Estimates, from a fitted model

Columns: ML-estimated lattice constant a [Å]; ML-estimated formation enthalpy [eV/at.]; ML-estimated bulk modulus [GPa]
hexagonal Ge6 Ir6 N1 (P6/mmm, #191): 6.92, -0.25, 205
tetragonal B0.94Y0.06AsO4 (I-4, #82): 5.051, -1.97, 50
rhombohedral Co1 Rb1 S2 (R-3m, #166): 4.333, -0.85, 40.9
P312 AlEuTeO6: 5.293, -2.57, 146
tetragonal Al2 Nd1 Ru2 (I4/mmm, #139): 4.589, -0.58, 116
cubic Cs1 F6 Mg1 Sc1 (Fd-3m, #227): 9.16, -3.89, 54
tetragonal Ca0.7Sr0.3Co1.92As2 (I4/mmm, #139): 3.990, -0.63, 63
P-31m HgW3Cl9: 9.49, -0.92, 23.7